Surrogate-model predictions

Li (110)/Nb2C (0001) interface
functional: estimated r2SCAN+rVV10
remark: this method has passed no lab check, and failed one on pairs that react
W_sep: 2.29 J/m^2

cubic RuS2 (100) on top of orthorhombic CaSnO3 (010)
functional: estimated r2SCAN+rVV10
W_sep: 1.25 J/m^2